Neural-network predictions for materials that may not exist:

We ran ML-r²SCAN on Li2PbSeO6 [Pnn2] and found that its mean electron mass is 0.5 electron masses.
When PdNa2H4 [P42/mnm] is calculated with ML-r²SCAN, the mean electron mass is 0.7 electron masses.
We ran ML-r2SCAN+rVV10 on Sr6P3Br2Cl [P-3m1] and found that its mean electron mass is 0.5 electron masses.
We ran ML-r2SCAN+rVV10 on WTaCsN4 [P-3m1] and found that its mean electron mass is 0.7 electron masses.
We ran ML-r2SCAN+rVV10 on Cs4SeP2S8 [P-1] and found that its mean electron mass is 4 electron masses.
We ran ML-r2SCAN+U on V2As3O12 [P-1] and found that its mean electron mass is 9 electron masses.
We ran ML-r²SCAN on SrRa3P2N6 [P-3m1] and found that its mean electron mass is 0.4 electron masses.
We ran ML-r2SCAN+U on Mn3TiMgBaO8 [Pnna] and found that its mean electron mass is 2.6 electron masses.
We ran ML-r²SCAN on LiRa3Ti5Ta3O21 [P-42m] and found that its mean electron mass is 0.9 electron masses.
When cobalt pyrovanadate (Co2V2O7) [P-1] is calculated with ML-r2SCAN+U, the mean electron mass is 9 electron masses.
When TiPtO4 [I41md] is calculated with ML-r²SCAN, the mean electron mass is 1.1 electron masses.
We ran ML-r2SCAN+U on TiCrLaBaO6 [Pmma] and found that its mean electron mass is 1.2 electron masses.
We ran ML-r2SCAN+U on CrLaO4Cl [P21/c] and found that its mean electron mass is 7 electron masses.
We ran ML-r2SCAN+rVV10 on Ga4GeSb2Te [I-4] and found that its mean electron mass is 0.06 electron masses.
When Ba3Ra2TePb2O14 [Fm-3m] is calculated with ML-r²SCAN, the mean electron mass is 0.26 electron masses.
When H31Pb2C19NCl2O11 [I-4] is calculated with ML-r2SCAN+rVV10, the mean electron mass is 5 electron masses.
We ran ML-r²SCAN on NbLu3Sr6Sb2O18 [Fm-3m] and found that its mean electron mass is 1.5 electron masses.
We ran ML-r²SCAN on ordered LiGa0.5Al0.5O2 [P2/m] and found that its mean electron mass is 0.5 electron masses.
When GaCd2AsN4 [I-4] is calculated with ML-HSE06 with spin-orbit coupling where it matters, over all directions, the mean electron mass is 0.17 electron masses.
We ran ML-r2SCAN+U on Be2CuO2F [R-3m] and found that its mean electron mass is 0.8 electron masses.
When Be3As3W4O21 [P3] is calculated with ML-r2SCAN+U, the mean electron mass is 3 electron masses.
When Rb4Zr2MnTe2MoS8 [P-1] is calculated with ML-r2SCAN+rVV10, the mean electron mass is 1.6 electron masses.
We ran ML-r2SCAN+rVV10 on LiSi2P3 [Cc] and found that its mean electron mass is 0.4 electron masses.
When C13H20ClN3O2 [P-1] is calculated with ML-r2SCAN+rVV10, the mean electron mass is 8 electron masses.